Estimates for ideal, clean interfaces

a film of P6/mmm LaGa2(10-11) on R-3m Bi2Se3(0001) was studied in estimated r²SCAN+rVV10 (remark: this method failed a lab check: work of separation), where its work of interfacial separation equals 0.8 J m-2. P-3m1 Ag2BaS2(10-11) on P-1 HfZrO4(101) [baddeleyite (-101)] was studied in estimated r²SCAN+rVV10, where its work of interfacial separation equals 0.9 J m-2. a film of Pm-3m LaMg(100) on Fd-3m Si(110) was studied in estimated r²SCAN+rVV10 (remark: this method failed a lab check: work of separation), where its work of interfacial separation equals 2.7 J m-2. a film of Fm-3m PtIn2(111) on P63/mcm Hf5Ge3(0001) was studied in estimated r²SCAN+rVV10, where its work of interfacial separation equals 3.2 J m-2. Within estimated r²SCAN+rVV10, a film of P63/mmc Tc(0001) on P42/mnm ZnF2(101) (remark: this method failed a lab check: work of separation) is found to have a work of interfacial separation of 1.3 J m-2. Within estimated r²SCAN+rVV10, Ba(110) on Pd2Si(10−11) (Fe2P structure) (remark: this method has passed no lab check, and failed one on pairs that react) is found to have a work of separation (WoS) of 2.2 J m-2. Within estimated r²SCAN+rVV10, a film of P4/mmm NbIr(110) on Cmcm La3TaO7(100) (remark: this method failed a lab check: work of separation) is found to have a work of interfacial separation of 1.7 J m-2. Within estimated r²SCAN+rVV10, I4/mcm CuAl2(110) on Pm-3m LiTl(110) is found to have a work of interfacial separation of 1.4 J m-2. Within estimated r²SCAN+rVV10, I4/mmm Sr4As2O(001) on Fm-3m Rb2Se(110) is found to have a work of interfacial separation of 0.5 J m-2. Within estimated r²SCAN+rVV10, a film of Pm-3m MgPd(100) on I4/mmm Ba2ZnN2(101) (remark: this method failed a lab check: work of separation) is found to have a work of interfacial separation of 1.1 J m-2. Cmc21 Sr2Nb2O7(010) on Pm-3m KZnF3(100) was studied in estimated r²SCAN+rVV10, where its work of interfacial separation equals 1 J m-2. Within estimated r²SCAN+rVV10, a film of Fd-3m LuRh2(110) on Pm-3n Nb3Sn(110) is found to have a work of interfacial separation of 5.9 J m-2. I41/amd YSi2(001) on Pnma Ru4Si3(001) was studied in estimated r²SCAN+rVV10, where its work of interfacial separation equals 3.5 J m-2. Within estimated r²SCAN+rVV10, P63/mmc WB2(0001) on I4/m Ba2CaWO6(101) (remark: this method failed a lab check: work of separation) is found to have a work of interfacial separation of 0.9 J m-2. Within estimated r²SCAN+rVV10, a film of Fm-3m NbC(100) on P-6m2 GaSe(0001) (remark: this method failed a lab check: work of separation) is found to have a work of interfacial separation of 0.6 J m-2. Within estimated r²SCAN+rVV10, a film of P-31m Ta2N(0001) on P63mc BeO(10-10) (remark: this method failed a lab check: work of separation) is found to have a work of interfacial separation of 1.9 J m-2. Within estimated r²SCAN+rVV10, a film of F-43m InSb(100) on P42/mnm ZnF2(100) is found to have a work of interfacial separation of 0.5 J m-2. Within estimated r²SCAN+rVV10, a film of Pnma GdAlO3(100) on P3221 SiO2(10-10) is found to have a work of interfacial separation of 3.2 J m-2. a film of P-6m2 WC(10-10) on Pm-3m NdHg(110) was studied in estimated r²SCAN+rVV10, where its work of interfacial separation equals 2.8 J m-2. Within estimated r²SCAN+rVV10, a film of Pm-3m AuZn(111) on P63/mcm Zr5Si3(10-11) is found to have a work of interfacial separation of 3.2 J m-2. Within estimated r²SCAN+rVV10, a film of I4/mcm Ta2Si(101) on Fm-3m HoAs(100) is found to have a work of interfacial separation of 2.1 J m-2. Fd-3m LiGa(111) on P-3m1 PtSe2(0001) was studied in estimated r²SCAN+rVV10, where its work of interfacial separation equals 0.8 J m-2. Within estimated r²SCAN+rVV10, a film of I4/mmm Hf3Te2(001) on Pm-3n Mo3Si(100) is found to have a work of interfacial separation of 1.3 J m-2. a film of R-3m RbLuS2(10-11) on R-3m RbHoSe2(10-14) was studied in estimated r²SCAN+rVV10, where its work of interfacial separation equals 0.4 J m-2. Pca21 HfO2(100) on P21/m TiS3(001) was studied in estimated r²SCAN+rVV10, where its work of interfacial separation equals 0.3 J m-2. a film of R-3m Bi(0001) on P63/mmc CaIn2P2(10-12) was studied in estimated r²SCAN+rVV10 (remark: this method failed a lab check: work of separation), where its work of interfacial separation equals 0.6 J m-2. Within estimated r²SCAN+rVV10, a film of P63/mmc AgCoO2(10-10) on P63/mmc AgAlO2(10-10) is found to have a work of interfacial separation of 2.7 J m-2. a film of P-62m TaN(11-20) on I4/mmm K2UO4(001) was studied in estimated r²SCAN+rVV10 (remark: this method failed a lab check: work of separation), where its work of interfacial separation equals 0.5 J m-2. Pm-3m TmAu(111) on Fm-3m Al(111) was studied in estimated r²SCAN+rVV10, where its work of interfacial separation equals 2.4 J m-2. Within estimated r²SCAN+rVV10, a film of R3c LiTaO3(11-20) on P-3m1 SnSe2(0001) is found to have a work of interfacial separation of 0.3 J m-2. a film of I-42d ZnSnP2(100) on Pm-3m RbGeI3(100) was studied in estimated r²SCAN+rVV10, where its work of interfacial separation equals 0.6 J m-2. Within estimated r²SCAN+rVV10, a film of P4132 Nb3Al2C(110) on P4mm BaTiO3(110) (remark: this method failed a lab check: work of separation) is found to have a work of interfacial separation of 2 J m-2.